Estimated by a model fitted to DFT

- Pm-3m CoGa(110) on F-43m AlSb(110): ML-estimated r2SCAN+rVV10 (remark: this method failed a lab check: work of separation) separation work 1.5 J/m2
- Sc(0001) on V-ended V2AlC(0001) (211 MAX structure): ML-estimated r2SCAN+rVV10 (remark: this method has passed no lab check, and failed one on pairs that react) ideal work of separation (W_sep) 3.9 J/m2
- film of NiAl(110) on Pb3O4(100): ML-estimated r2SCAN+rVV10 (remark: this method failed a lab check: work of separation) separation work 2.4 J/m2
- film of Li2CN2(101) on CaHCl(001): ML-estimated r2SCAN+rVV10 separation work 0.2 J/m2
- film of Mo3Si(100) on NiGe(001): ML-estimated r2SCAN+rVV10 separation work 3.5 J/m2
- film of NiTe2(0001) on ZnO(0001)B: ML-estimated r2SCAN+rVV10 (remark: this method failed a lab check: work of separation) separation work 0.7 J/m2
- film of TiGa3(112) on ZrB12(110): ML-estimated r2SCAN+rVV10 separation work 3.1 J/m2
- film of V3Ge(100) on Ti5Si4(101): ML-estimated r2SCAN+rVV10 separation work 3.9 J/m2
- Al(001) on ZrSiO4(101): ML-estimated r2SCAN+rVV10 (remark: this method failed a lab check: a work of adhesion's change between two substrates) ideal work of separation (W_sep) 1.4 J/m2
- film of Pt2Si(101) on TaSe3(10-1): ML-estimated r2SCAN+rVV10 separation work 0.7 J/m2
- film of NbSe2(0001) on Cr5B3(101): ML-estimated r2SCAN+rVV10 separation work 2.1 J/m2
- Immm RbO(011) on Fm-3m KBr(100): ML-estimated r2SCAN+rVV10 separation work 0.2 J/m2
- Pd(001) on HfGeO4(001): ML-estimated r2SCAN+rVV10 (remark: this method failed a lab check: a work of adhesion's change between two substrates) ideal work of separation (W_sep) 1 J/m2
- R-3m YOF(01-12) on P63/mmc WS2(0001): ML-estimated r2SCAN+rVV10 separation work 0.3 J/m2
- La(001) on LaPO4(010) (monazite structure): ML-estimated r2SCAN+rVV10 (remark: this method failed a lab check: a work of adhesion's change between two substrates) ideal work of separation (W_sep) 0.8 J/m2
- Fm-3m Ag(111) on Pbam PbZrO3(011): ML-estimated r2SCAN+rVV10 (remark: this method failed a lab check: work of separation) separation work 0.7 J/m2
- film of ScPt(110) on CdTe(110): ML-estimated r2SCAN+rVV10 (remark: this method failed a lab check: work of separation) separation work 1.3 J/m2
- film of Mg(10-11) on BaAg2(011): ML-estimated r2SCAN+rVV10 separation work 1.2 J/m2
- film of RbO(001) on ZnGa2Te4(100): ML-estimated r2SCAN+rVV10 separation work 0.3 J/m2
- film of Nb5Se4(100) on Fe(110): ML-estimated r2SCAN+rVV10 separation work 2 J/m2
- Pbcn W2C(101) on P-3m1 PtTe2(0001): ML-estimated r2SCAN+rVV10 separation work 2.2 J/m2
- film of HgI2(001) on SiC(110) [F-43m]: ML-estimated r2SCAN+rVV10 separation work 0.6 J/m2
- Co(0001) on WB(112): ML-estimated r2SCAN+rVV10 (remark: this method has passed no lab check, and failed one on pairs that react) ideal work of separation (W_sep) 4.3 J/m2
- Fm-3m Co2FeAl(111) on Immm Nb3B4(001): ML-estimated r2SCAN+rVV10 separation work 5.2 J/m2
- film of Nb2AlC(0001) on BaNb4O6(100): ML-estimated r2SCAN+rVV10 separation work 3.6 J/m2
- film of HfB2(0001) on ZnGeN2(010): ML-estimated r2SCAN+rVV10 (remark: this method failed a lab check: work of separation) separation work 3.9 J/m2
- Fm-3m Rh2P(100) on Pa-3 PdAs2(100): ML-estimated r2SCAN+rVV10 separation work 3.4 J/m2
- film of Sb2Te(0001) on LuMg(110): ML-estimated r2SCAN+rVV10 separation work 1.5 J/m2
- Pm-3m ZrRh3(110) on Pm-3m Ba3SnO(110): ML-estimated r2SCAN+rVV10 separation work 1.9 J/m2
- film of YbPd(110) on ZnF2(101): ML-estimated r2SCAN+rVV10 (remark: this method failed a lab check: work of separation) separation work 1.5 J/m2
- film of VB2(10-12) on VNi3(101): ML-estimated r2SCAN+rVV10 separation work 4.9 J/m2
- I41/amd Sn(110) on Pnma BaCeO3(001): ML-estimated r2SCAN+rVV10 (remark: this method failed a lab check: work of separation) separation work 0.9 J/m2